# Machine-learning estimates (not calculations)

Cd<sub>2</sub>SiO<sub>4</sub> in Pnma, No. 62, (110)-oriented surface | ML-r2SCAN+U | height of occupied surface states above the valence-band maximum (VBM) 0.7 eV
Ba<sub>2</sub>InOsO<sub>6</sub> (barium indium osmium oxide) in P-3m1, No. 164, (0001)-oriented surface | ML-r2SCAN | height of occupied surface states above the valence-band maximum (VBM) 0.20 eV
Ca3SnWSeO7 in P-1, (010) surface | ML-r2SCAN | height of occupied surface states above the valence-band maximum (VBM) 0.45 eV
Na<sub>4</sub>(P<sub>2</sub>Se<sub>6</sub>)<sub>3</sub> in P-1, No. 2, (-111)-oriented surface | ML-r2SCAN+rVV10 | height of occupied surface states above the valence-band maximum (VBM) 0.14 eV
Ca2CdSO6 in Fm-3m, (110) surface | ML-r2SCAN | height of occupied surface states above the valence-band maximum (VBM) 0.38 eV
Mn<sub>3</sub>SnO<sub>8</sub> (manganese tin oxide) in P2, No. 3, (121)-oriented surface | ML-r2SCAN+U | height of occupied surface states above the valence-band maximum (VBM) 0.35 eV
SnO<sub>2</sub> (tin oxide) in C2/m, No. 12, (001)-oriented surface | ML-r2SCAN | height of occupied surface states above the valence-band maximum (VBM) 0.7 eV
Be4ZrN4 in Pnma, (101) surface | ML-r2SCAN | height of occupied surface states above the valence-band maximum (VBM) 0.23 eV
Ca16MnSi7O32 in P-1, (11-2) surface | ML-r2SCAN+U | height of occupied surface states above the valence-band maximum (VBM) 0.6 eV
NaInTiO<sub>4</sub> (sodium indium titanium oxide) in P4/nmm, No. 129, (102)-oriented surface | ML-r2SCAN | height of occupied surface states above the valence-band maximum (VBM) 0.29 eV
Sr2Fe2GeO7 in P21, (001) surface | ML-r2SCAN | height of occupied surface states above the valence-band maximum (VBM) 0.6 eV
CaPt<sub>2</sub>S<sub>3</sub> (calcium platinum sulfide) in P4<sub>1</sub>2<sub>1</sub>2, No. 92, (111)-oriented surface | ML-r2SCAN | height of occupied surface states above the valence-band maximum (VBM) 0.24 eV
ZnAlGaTe4 in I-4, (001) surface | ML-r2SCAN+rVV10 | height of occupied surface states above the valence-band maximum (VBM) 0.24 eV
Fe<sub>3</sub>CuS<sub>4</sub> (iron copper sulfide) in P-43m, No. 215, (310)-oriented surface | ML-r2SCAN | height of occupied surface states above the valence-band maximum (VBM) 0.14 eV
Zn3Al3SbSi2O14 in P321, (10-10) surface | ML-r2SCAN | height of occupied surface states above the valence-band maximum (VBM) 1.1 eV
AgGaO<sub>2</sub> (silver gallium oxide) in P6<sub>3</sub>/mmc, No. 194, (10-10)-oriented surface | ML-r2SCAN+U | height of occupied surface states above the valence-band maximum (VBM) 0.28 eV
CsNdW2O8 in C2/m, (11-1) surface | ML-r2SCAN | height of occupied surface states above the valence-band maximum (VBM) 0.28 eV
WO<sub>3</sub> (tungsten oxide) in R3c, No. 161, (11-20)-oriented surface | ML-r2SCAN | height of occupied surface states above the valence-band maximum (VBM) 0.37 eV
Ni<sub>3</sub>V<sub>2</sub>O<sub>8</sub>(SeO<sub>3</sub>) in P-1, No. 2, (100)-oriented surface | ML-r2SCAN+U | height of occupied surface states above the valence-band maximum (VBM) 0.20 eV
Ba<sub>2</sub>CdSe<sub>3</sub> (barium cadmium selenide) in Pnma, No. 62, (210)-oriented surface | ML-r2SCAN+rVV10 | height of occupied surface states above the valence-band maximum (VBM) 0.20 eV
Cs2Ga2O(PO4)2 in P-1, (1-10) surface | ML-r2SCAN | height of occupied surface states above the valence-band maximum (VBM) 0.6 eV
Sc<sub>6</sub>Ge<sub>4</sub>O<sub>17</sub> in P2/c, No. 13, (10-2)-oriented surface | ML-r2SCAN | height of occupied surface states above the valence-band maximum (VBM) 0.45 eV
K3NaFe2O8 in C2/c, (20-1) surface | ML-r2SCAN | height of occupied surface states above the valence-band maximum (VBM) 0.29 eV
CrO(SeO<sub>4</sub>) in P-1, No. 2, (011)-oriented surface | ML-r2SCAN+U | height of occupied surface states above the valence-band maximum (VBM) 0.22 eV
Sr<sub>2</sub>GeRuO<sub>6</sub> in R-3, No. 148, (10-14)-oriented surface | ML-r2SCAN | height of occupied surface states above the valence-band maximum (VBM) 0.15 eV
Nd2O2S in P-3m1, (0001) surface | ML-r2SCAN | height of occupied surface states above the valence-band maximum (VBM) 0.18 eV
TiSe<sub>2</sub> (titanium selenide) in Pa-3, No. 205, (100)-oriented surface | ML-r2SCAN | height of occupied surface states above the valence-band maximum (VBM) 0.13 eV
SiNb<sub>2</sub>O<sub>7</sub> in Cm, No. 8, (010)-oriented surface | ML-r2SCAN | height of occupied surface states above the valence-band maximum (VBM) 0.7 eV
LaV<sub>3</sub>O<sub>6</sub> (lanthanum vanadium oxide) in P6<sub>3</sub>, No. 173, (10-10)-oriented surface | ML-r2SCAN+U | height of occupied surface states above the valence-band maximum (VBM) 0.23 eV
CsNiCeSe<sub>3</sub> (cesium nickel cerium selenide) in Cmcm, No. 63, (100)-oriented surface | ML-r2SCAN+rVV10 | height of occupied surface states above the valence-band maximum (VBM) 0.16 eV
beta-K2SO4-type Cs<sub>2</sub>ZnCl<sub>4</sub>, (010)-oriented surface | ML-r2SCAN+rVV10 | height of occupied surface states above the valence-band maximum (VBM) 0.25 eV
Ag<sub>6</sub>Mo<sub>2</sub>O<sub>9</sub> (silver molybdenum oxide) in R-3m, No. 166, (10-10)-oriented surface | ML-r2SCAN+U | height of occupied surface states above the valence-band maximum (VBM) 0.20 eV